Surrogate-model predictions

compound  space group  system  method  remark  result
sapphire (Al2O3)  -  complex of P in place of one O atom and a Zr atom occupying an Al site  estimated HSE06  -  binding energy of the -1 complex 0.51 eV
Si  Fd-3m  As_Si-V_Si pair carrying total charge +1, diamond-cubic  estimated r2SCAN  -  migration barrier 1.37 eV
monoclinic ZrO2  -  Al on Zr's site next to Na on Zr's site  ML-HSE06  -  binding energy (positive if they attract) (Al_Zr(-1) + Na_Zr(+1) → Al_Zr–Na_Zr(0)) 1.46 eV
monoclinic HfO2  -  Nb substituting for Hf next to a single W atom replacing Hf  ML-estimated HSE06  -  complex binding energy, Nb_Hf(-1) + W_Hf(-1) → Nb_Hf–W_Hf(-2) -0.12 eV
MgO  -  Y interstitial, q = +1, rock-salt  estimated r2SCAN  -  activation energy for migration 1.33 eV
HfZrO4  Pc  nearest-neighbor pair of a missing Zr atom and Al in place of one Zr atom, an ordered alloy  ML-estimated HSE06  shallow levels aren't counted  0/-1 transition level relative to the CBM (downward) 4.37 eV
4H-SiC  -  Sb substituting for C adjacent to interstitial N  surrogate HSE06  -  binding energy (positive if they attract) (Fermi level at the valence band's top) -0.52 eV
α-quartz SiO2  -  interstitial K immediately neighbouring a vacancy on the O sublattice  estimated HSE06  -  pair binding energy for a Fermi level at the valence band's top -1.18 eV
zinc-blende Si₀.₅Ge₀.₅  -  Sn-on-Ge substitution complexed with a vanadium-on-Ge substitution, ordered arrangement of the alloy atoms  ML-predicted DFT-HSE06  -  binding energy (EF at midgap, isolated defects minus complex) 0.07 eV
w-AlN  -  Ga on the Al sublattice next to As substituting for N  estimated HSE06  -  binding energy with pair and constituents neutral 0.14 eV
hexagonal GaN  -  Si on N's site next to Sr on Ga's site  estimated HSE06  shallow levels aren't counted  transition level above valence band (-1/-2) 2.37 eV
InGaZnO4  P2/m  first-neighbour pair formed by the B-on-Ga substitution and the Al_In substitutional defect, an ordered alloy  surrogate HSE06  shallow levels aren't counted  (+1/0) level measured from the valence band maximum 0.36 eV
zinc-blende GaAs  -  vacancy on the gallium site beside an aluminum atom occupying a gallium site  ML-HSE06  shallow levels aren't counted  0/-1 level below the conduction band minimum 1.11 eV